These calculated values have been blurred a little, so none is exact.

For Ta_i diffusion in tetragonal ZrSiO4 (I4_1/amd, zircon-type, q = +5), the upper limit of the migration energy for three-dimensional diffusion at the approximate r²SCAN level of theory is 2.93 eV.
Checked the approximate HSE06 metastable (-/2-) thermodynamic transition level below the conduction band edge for Y on Hf's site next to a vacancy of O in HfZrO4 (Pc, an ordered alloy) and got about 0.64 eV.
At the approximate HSE06 level, the (2+/+) thermodynamic transition level below the conduction band edge for the silicon–lanthanum complex (Si_Hf–La_Hf) in monoclinic ZrHfO4 (Pc, an ordered alloy) (remark: the host may rearrange around La_Hf–Si_Hf(+1); the host may rearrange around La_Hf–Si_Hf(+2)) is about 5.2 eV.
We consider In0.5Al0.5As on InP(001) with Cu incorporated interstitially at the interface (0.72×10¹⁴ per cm²), for which the approximate r²SCAN impurity segregation energy (interface minus bulk In0.5Al0.5As) is about 0.1 eV.
With exchange and correlation described by approximate r²SCAN, the grain boundary segregation free energy for a solid solution of rhodium in gold at a temperature of 550 K is 0.15 eV.
In this work, the ΔSBH for electrons for the As-doped a-Y0.33Si0.67/Si contact (sample 4, dopant on Si site 1 in plane 1, with 4 Si neighbors) at the approximate r2SCAN (VASP, relaxed) level is -0.27 eV.
What does approximate r2SCAN+rVV10 with HSE06 band edges give for the conduction band offset E_c(top layer) − E_c(bottom layer) of the 2D heterostructure PdS2/ZrSe2? about 0.95 eV.
Applied to Al on Ge's site next to F on O's site in rutile GeO2 (P42/mnm), approximate HSE06 gives the complex binding energy (neutral pair from neutral constituents, isolated defects minus complex) as 3.98 eV.
Question: For a solid solution of indium in aluminum at a temperature of 700 K, what is the grain boundary segregation free energy in approximate r²SCAN? Answer: about -0.55 eV.
For the E_m (3D) of Fe_i diffusion in cubic InP (F-43m, zinc-blende, q = +1, unpaired electrons: 3) (remark: The search reached its limit of time before it had tried every likely hop, so a lower path is likelier than usual), approximate r²SCAN yields 0.3 eV.
The interfacial work of separation for the BaO-terminated BaTiO3(001) (cubic perovskite structure)/Pb(001) interface (remark: this method failed a lab check: a work of adhesion's change between two substrates), according to approximate r2SCAN+rVV10, is about 0.33 J/m2.
Within the approximate HSE06 approximation, the metastable (2-/3-) thermodynamic transition level below the conduction band edge for the magnesium–aluminum complex (Mg_Hf–Al_Zr) in monoclinic ZrHfO4 (Pc, an ordered alloy) (remark: Al_Zr–Mg_Hf can rearrange into a lower defect) takes the value 3.05 eV.
In the approximate r²SCAN description of N_As or N_P at the In0.5Al0.5As/InP(001) interface (1.43×10¹⁴ per cm²), the impurity segregation energy (interface minus bulk InP) is -0.28 eV.
Based on approximate HSE06, the metastable (-/2-) thermodynamic transition level below the conduction band edge for Ge on Al's site next to Y on Al's site in alpha-Al2O3 (R-3c) is estimated at 0.4 eV.
Entry for the vacancy–nitrogen complex (V_Mg–N_O) in B1 MgO (remark: N_O–v_Mg can rearrange into a lower defect): approximate r²SCAN lowest obtained energy ΔE_min at 4.7 Å defect spacing and charge -3, measured from the closest-pair configuration = about -0.85 eV.
